amorphous Ni57Sr30Rb9P4 oxide by ML-r2SCAN+rVV10 (remark: a learned potential made the glass) => Young's modulus 56 GPa
melt-quenched amorphous 60.2TiO$_2$–20.5Y$_2$O$_3$–19.3HfO$_2$ (mol%) by ML-r2SCAN+rVV10 (remark: a learned potential made the glass) => Young's modulus 126 GPa
melt-quenched amorphous Ga$_{0.62}$Al$_{0.38}$O$_{0.689}$N$_{0.541}$ by ML-r2SCAN+rVV10 (remark: a learned potential made the glass) => Young's modulus 149 GPa
amorphous Ge24Te53S23 by ML-r2SCAN+rVV10 (remark: a learned potential made the glass) => Young's modulus 19 GPa
a-Zr$_{67}$W$_{21}$In$_{12}$ by ML-r2SCAN meta-GGA (remark: a learned potential made the glass; the modulus is about 15% above a fully relaxed glass's) => Young's modulus 82 GPa
melt-quenched amorphous 52.3ZnO–19.6Al$_2$O$_3$–11.1La$_2$O$_3$–17SrO (mol%) by ML-r2SCAN+rVV10 (remark: a learned potential made the glass) => Young's modulus 85 GPa
melt-quenched amorphous 46Al$_2$O$_3$–54TiO$_2$ (mol%) by ML-r2SCAN+rVV10 (remark: a learned potential made the glass) => Young's modulus 148 GPa
amorphous Al52Ca21B15Si12 oxynitride with 40% N by ML-r2SCAN+rVV10 (remark: a learned potential made the glass) => Young's modulus 126 GPa